Estimates from a network trained on simulations for possibly hypothetical materials (not calculations)

Na3BiSe4 [I-43m]
functional: ML-HSE
estimated E_gap: 1.11 eV

Tl3Zr/a-ZrO2 gate stack, with 2 O/nm² at the interface
functional: ML-r²SCAN
remark: a learned potential made the glass; this method failed a lab check
effective workfunction Φ_eff: 3.78 eV

Ta2Te3O14 [P2_1/c]
functional: ML-r2SCAN+U and HSE06
static k value: 18.3

LaNaSe2 [C2/m], P at the Se position (P_Se)
functional: an ML model of the study of a defect (r2SCAN+rVV10, against HSE06's band edges, with one trapped carrier's self-interaction removed)
remark: further charges may be stable
E_form (mid-gap Fermi level, growth conditions favoring the defect): 1.02 eV

InNi3Mo6P2 [C2], neutral P vacancy (V_P), P-rich
functional: ML-r²SCAN
formation enthalpy: 3.41 eV

junction between gallium antimonide and In0.0625Al0.9375As0.5625Sb0.4375 on InAs(001)
functional: ML-HSE06 + SOC
remark: this method failed a lab check
conduction band offset (In0.0625Al0.9375As0.5625Sb0.4375 relative to GaSb): 0.09 eV

dicalcium stannide (001)/vanadium pentoxide (001) heterointerface
functional: ML-r2SCAN+rVV10 with HSE06 band edges
valence band offset (Ca2Sn relative to V2O5): 2.60 eV

KNa2BiBr6 [R3]
functional: ML-r2SCAN+rVV10
mh*: 9.6 m_0

Hg2RaF8 [C2/c]
functional: ML-r²SCAN
ion-clamped dielectric constant (r²SCAN): 3.44

HfTi3ZnW4C6 [P-31m]
functional: ML-r²SCAN
room-temperature resistivity: 60 micro-ohm cm

Al4HfO8 [C2/m], interstitial Al, in the growth that favours it most
functional: ML-r2SCAN with HSE06 band edges
remark: further charges may be stable
formation energy ΔEf with the Fermi level at the center of the bandgap: -0.89 eV

Y2OSe2 [Immm]
functional: ML-HSE06+D3
estimated E_gap: 2.44 eV

Ba11InP9 [P-1]
functional: ML-r2SCAN+rVV10
average electron effective mass: 2.04 m_0

vanadium diselenide/ML tin monoxide contact
functional: ML-r2SCAN+rVV10
unrelaxed work of separation W_sep: 0.24 J m⁻²

Re3BaN6 [P-62m], (11-21) surface
functional: ML-r²SCAN
vacuum work function: 4.45 eV

amorphous Al0.5Zr0.5O0.39N0.91 on GaN
functional: ML-r2SCAN with hybrid band edges
remark: a learned potential made the glass; this method failed a lab check
conduction band offset (Al0.5Zr0.5O0.39N0.91 relative to GaN): 0.61 eV

CeMgTi3N6 [Cmc21], (100) surface
functional: ML-r²SCAN
ionization potential: 4.43 eV

AuKS3 [Pccn]
functional: ML-HSE
ε∞: 4.75

Ti3CdO7 [Pnma]
functional: ML-r²SCAN
ε∞: 4.74

Ir3LuB4 [Cmcm]
functional: ML-r²SCAN
plasma frequency ωp: 2.95 eV

Pd5Ir4 [I4/mmm], (110) surface
functional: ML-r²SCAN
H2O adsorption energy (r2SCAN): -0.57 eV

La3Se4 on Ge(110)
functional: ML-r2SCAN with HSE06 band edges
remark: this method failed a lab check
ΦBn: 0.47 eV

AuLaO3 [Pnma]
functional: ML-HSE
ε∞: 5.00

bismuth [I4_1/amd], dilute Si impurity
functional: ML-r²SCAN
heat of solution with respect to the pure elemental solute: 1.07 eV